- rhombohedral CsBiCl$_{6}$ (R$\bar{3}$m): ML-r2SCAN shifted to the HSE06 gap efficiency of an ideal solar cell 0.5 μm thick by direct absorption 6.6 %
- triclinic LaSc$_{2}$Tl$_{3}$Se$_{6}$ (P$\bar{1}$): ML-HSE06 hybrid DFT birefringence 0.121
- monoclinic BaGa$_{2}$GeO$_{6}$ (C2/c): ML-r2SCAN meta-GGA gap slope with pressure 20 meV/GPa
- tetragonal AgPt$_{4}$Sb$_{2}$ (P4$_{2}$/mnm): ML-r2SCAN meta-GGA net magnetic moment 0.000 μB per atom
- tetragonal Hg$_{2}$SiS$_{4}$ (I$\bar{4}$2m): ML-r2SCAN shifted to the HSE06 gap Abbe number 10.8
- trigonal ordered ScAl$_{1.5}$In$_{0.5}$ (P$\bar{3}$m1): ML-r2SCAN meta-GGA resistivity times mean free path along worst axis 20.6 ×10⁻¹⁶ Ω m²
- tetragonal Ca$_{2}$Rh$_{4}$InSb$_{3}$ (P$\bar{4}$m2): ML-r2SCAN meta-GGA states at Fermi level 0.518 per eV per atom
- monoclinic Ca$_{5}$Ag$_{2}$Bi$_{5}$ (C2/m): ML-r2SCAN+rVV10 transverse sound speed 1.67 km/s
- cubic Mn$_{6}$Co$_{7}$NiGe$_{2}$ (F$\bar{4}$3m): ML-r2SCAN meta-GGA reflectance (450 nm) 54.2 %
- Al8SbN7 (F-43m): ML-r2SCAN meta-GGA largest thickness coupling k2 0.74 %
- orthorhombic LaPd$_{2}$Au$_{2}$Zn (Cmmm): ML-r2SCAN meta-GGA resistivity times mean free path along best axis 9.8 ×10⁻¹⁶ Ω m²
- trigonal Nb$_{3}$TeCl$_{3}$Br$_{4}$ (P3m1): ML-HSE06 hybrid DFT estimated band gap with spin-orbit coupling 1.56 eV